Surrogate-model predictions

Compound & Method & Work of separation (WoS) [J m⁻²] \\
\hline
ScSi(010) [Cmcm]/PtSn(10-11) [P63/mmc] interface & ML-predicted r²SCAN+rVV10 & 2.95 \\
R-3m PdCoO2(01-12) on R-3m PtCoO2(0001) & ML-predicted r²SCAN+rVV10 & 3.79 \\